Machine-learning estimates, not calculations

- baddeleyite-type HfO$_{2}$, Ca–Cr complex (Ca$_\text{Hf}$–Cr$_\text{i}$): ML-predicted HSE06 (remark: shallow levels aren't counted) transition level above valence band (0/-1) 3.34 eV
- wurtzite AlN (P6$_{3}$mc, #186), C–Mn complex (C$_\text{N}$–Mn$_\text{i}$): ML-estimated HSE06 (remark: shallow levels aren't counted) transition level above valence band (+1/0) 2.9 eV
- zinc-blende SiGe (F-43m), P on Ge's site next to Pd on Ge's site, an ordered alloy: ML-predicted HSE06 (remark: shallow levels aren't counted) transition level above valence band (0/-1) 0.74 eV
- HfZrO4 (Pc), Be on Hf's site next to Ti on Zr's site, an ordered alloy: ML-HSE06 (remark: shallow levels aren't counted) transition level above valence band (+1/0) 0.88 eV
- diamond cubic Si (Fd-3m), Se on Si's site next to interstitial Co: surrogate HSE06 (remark: shallow levels aren't counted) transition level above valence band (+2/+1) 0.12 eV
- cubic In$_{2}$O$_{3}$, pair made of a F interstitial and a vanadium interstitial: ML-HSE06 (remark: shallow levels aren't counted) transition level above valence band (+2/+1) 2.33 eV
- hexagonal La$_{2}$O$_{3}$, Ta–Be complex (Ta$_\text{La}$–Be$_\text{i}$): ML-estimated HSE06 (remark: shallow levels aren't counted) transition level above valence band (0/-2) 4.92 eV
- 4H-SiC (P63mc), Te on C's site next to Zn on C's site: ML-predicted HSE06 (remark: shallow levels aren't counted) transition level above valence band (+2/+1) 0.71 eV
- BN (F-43m, #216), F–Ta complex (F$_\text{N}$–Ta$_\text{B}$): estimated HSE06 (remark: shallow levels aren't counted) transition level above valence band (-1/-2) 5.2 eV
- zinc-blende InP, F–Ga complex (F$_\text{P}$–Ga$_\text{In}$): surrogate HSE06 (remark: shallow levels aren't counted) transition level above valence band (+2/0) 0.91 eV
- alpha-Al2O3 (R-3c), B on Al's site next to Mg on Al's site: estimated HSE06 (remark: shallow levels aren't counted) transition level above valence band (+2/+1) 0.21 eV
- anatase (TiO$_{2}$), C–Y complex (C$_\text{O}$–Y$_\text{Ti}$): ML-estimated HSE06 (remark: shallow levels aren't counted) transition level above valence band (-2/-3) 3.55 eV
- InGaZnO$_{4}$ (P2/m, #10), Cd–Sc complex (Cd$_\text{Ga}$–Sc$_\text{Zn}$), ordered alloy: estimated HSE06 (remark: shallow levels aren't counted) transition level above valence band (+1/0) 0.31 eV
- wurtzite GaN (P6$_{3}$mc, #186), Na–O complex (Na$_\text{Ga}$–O$_\text{N}$): ML-predicted HSE06 (remark: shallow levels aren't counted) transition level above valence band (+1/0) 0.19 eV
- alpha-quartz GeO$_{2}$, F–Ni complex (F$_\text{O}$–Ni$_\text{i}$): ML-predicted HSE06 (remark: shallow levels aren't counted) transition level above valence band (+1/-1) 4.21 eV
- β-Ga$_{2}$O$_{3}$ (C2/m, #12), pair made of an O-site vacancy and a vanadium interstitial: ML-estimated HSE06 (remark: shallow levels aren't counted) transition level above valence band (+5/+4) 1.42 eV
- HfSiO4 (I41/amd), P on Si's site next to interstitial Ni: ML-HSE06 (remark: shallow levels aren't counted) transition level above valence band (+1/-1) 5.35 eV
- low quartz (SiO$_{2}$), Be–C complex (Be$_\text{Si}$–C$_\text{O}$): estimated HSE06 (remark: shallow levels aren't counted) transition level above valence band (-2/-4) 6.95 eV
- 2H-MoS$_{2}$ (P6$_{3}$/mmc, #194), Li–O complex (Li$_\text{Mo}$–O$_\text{S}$): surrogate HSE06 (remark: shallow levels aren't counted) transition level above valence band (-2/-3) 1.1 eV
- CaF$_{2}$ (Fm-3m, #225), H–Mn complex (H$_\text{i}$–Mn$_\text{i}$): estimated HSE06 (remark: shallow levels aren't counted) transition level above valence band (0/-1) 7.49 eV
- bromellite (BeO), B–In complex (B$_\text{Be}$–In$_\text{Be}$): ML-HSE06 (remark: shallow levels aren't counted) transition level above valence band (+2/0) 6.22 eV